Surrogate-model predictions

α-quartz SiO2, Ga_O-Hf_Si pair
functional: ML-estimated HSE06
energy released by the reaction Ga_O(+2) + Hf_Si(0) → Ga_O–Hf_Si(+2): 1.6 eV

wurtzite GaN, complex of a single N vacancy and a single Nb atom replacing Ga at nearest-neighbour separation
functional: estimated HSE06
binding energy (positive if they attract) (Nb_Ga(+1) + v_N(+1) → Nb_Ga–v_N(+2)): 0.04 eV

diamond cubic Si, Ag on the Si sublattice and one Te atom in place of a host Si atom on neighbouring sites
functional: ML-estimated HSE06
binding energy (attraction positive) for Ag_Si(-1) + Te_Si(+1) → Ag_Si–Te_Si(0): 2.06 eV

wurtzite BeO, substitutional Si on the Be site with Si at a site normally held by O as its nearest neighbour
functional: ML-HSE06
fixed-charge binding energy for Si_Be(+2) + Si_O(0) → Si_Be–Si_O(+2): 1.59 eV

tetragonal SrTiO3, Ni_Ti-Be_i pair
functional: ML-HSE06
binding energy, neutral complex from neutral partners: 5.25 eV

diamond-cubic Ge, Hf_Ge-Ge_i complex
functional: ML-estimated HSE06
energy lowering upon pairing, Hf_Ge(0) + Ge_i(0) → Hf_Ge–Ge_i(0): 0.62 eV

crystalline InGaZnO4, with Ga and Zn ordered in rows, complex of Hf in place of one In atom and La substituting for Ga
functional: estimated HSE06
pair binding energy (Hf_In(+1) + La_Ga(+1) → Hf_In–La_Ga(+2)): 0 eV

cubic In2O3, As_O-Ga_In pair
functional: ML-estimated HSE06
binding energy with the Fermi level at mid-gap: 1.25 eV